Estimated by a model fitted to DFT

ML-predicted r2SCAN+rVV10 run on C2/m GaTe (20-1) on top of Fm-3m Ar (100) finished: interfacial work of separation = 0.14 J m⁻²
ML-predicted r2SCAN+rVV10 run on R-3m NaInSe2 (10-14) on top of P4mm PbTiO3 (100) finished: interfacial work of separation = 1.11 J m⁻²
ML-predicted r2SCAN+rVV10 run on Pm-3m CoAl(110) on F-43m CdS(110) (remark: this method failed a lab check: work of separation) finished: interfacial work of separation = 1.7 J m⁻²
ML-predicted r2SCAN+rVV10 run on Fm-3m NiSi2 (111) on top of Pm-3m HfRu (110) finished: interfacial work of separation = 3.79 J m⁻²
ML-predicted r2SCAN+rVV10 run on Im-3m Mo (111) on top of Pmmn Cu3Al (100) finished: interfacial work of separation = 3.56 J m⁻²
ML-predicted r2SCAN+rVV10 run on P6/mmm ZrB2 (11-20) on top of Cmcm NbB (111) finished: interfacial work of separation = 4.81 J m⁻²
ML-predicted r2SCAN+rVV10 run on Fd-3m Co3O4(110) on I4mm BaSrTi2O6(100) [perovskite (110)] finished: interfacial work of separation = 2.41 J m⁻²
ML-predicted r2SCAN+rVV10 run on Fm-3m ScB12 (100) on top of C2/c BiVO4 (010) (remark: this method failed a lab check: work of separation) finished: interfacial work of separation = 1.92 J m⁻²
ML-predicted r2SCAN+rVV10 run on Pm-3m TmAu(100) on Fd-3m NdPt2(110) finished: interfacial work of separation = 3.55 J m⁻²
ML-predicted r2SCAN+rVV10 run on Fm-3m Pt(110) on I4/mmm Tb2O2Te(103) (remark: this method failed a lab check: work of separation) finished: interfacial work of separation = 2.35 J m⁻²
ML-predicted r2SCAN+rVV10 run on Fd-3m HfW2 (100) on top of Fm-3m PrH2 (110) finished: interfacial work of separation = 2.69 J m⁻²
ML-predicted r2SCAN+rVV10 run on P-3m1 PtSe2 (0001) on top of Pnma GdScO3 (110) (remark: this method failed a lab check: work of separation) finished: interfacial work of separation = 0.47 J m⁻²
ML-predicted r2SCAN+rVV10 run on P-3m1 Ni2In3 (01-11) on top of Imm2 SrSi6N8 (100) (remark: this method failed a lab check: work of separation) finished: interfacial work of separation = 1.65 J m⁻²
ML-predicted r2SCAN+rVV10 run on I4/mmm MoSi2(101) on Fddd TiSi2(001) finished: interfacial work of separation = 3.18 J m⁻²
ML-predicted r2SCAN+rVV10 run on P-6m2 TaN(11-20) on Fd-3m Ge(111) (remark: this method failed a lab check: work of separation) finished: interfacial work of separation = 2.3 J m⁻²
ML-predicted r2SCAN+rVV10 run on P6/mmm MgB2 (10-11) on top of Fm-3m PbSe (110) (remark: this method failed a lab check: work of separation) finished: interfacial work of separation = 1.32 J m⁻²
ML-predicted r2SCAN+rVV10 run on Rh(001) on Si-ended La2SiO5(010) (X1 oxyorthosilicate structure) (remark: this method failed a lab check: a work of adhesion's change between two substrates) finished: interfacial work of separation = 1.18 J m⁻²
ML-predicted r2SCAN+rVV10 run on C2/m Ni3Sn4 (001) on top of Pnma Nb2C (100) finished: interfacial work of separation = 2.82 J m⁻²
ML-predicted r2SCAN+rVV10 run on P6322 Ni3N(0001) on P63/mmc Tm(0001) finished: interfacial work of separation = 4.72 J m⁻²
ML-predicted r2SCAN+rVV10 run on P-1 CaGe2O5 (010) on top of P63mc CdS (10-10) finished: interfacial work of separation = 0.75 J m⁻²
ML-predicted r2SCAN+rVV10 run on Pnma IrGe (001) on top of I41/a BaWO4 (112) (remark: this method failed a lab check: work of separation) finished: interfacial work of separation = 0.63 J m⁻²
ML-predicted r2SCAN+rVV10 run on Pm-3m CuAu3(111) on Fm-3m Ag(111) finished: interfacial work of separation = 2.55 J m⁻²
ML-predicted r2SCAN+rVV10 run on I41/amd Mo2N (001) on top of Pm-3m AuZn (110) finished: interfacial work of separation = 2.67 J m⁻²
ML-predicted r2SCAN+rVV10 run on Al (001) on scheelite-type LiYF4 (112) (remark: this method failed a lab check: a work of adhesion's change between two substrates) finished: interfacial work of separation = 0.34 J m⁻²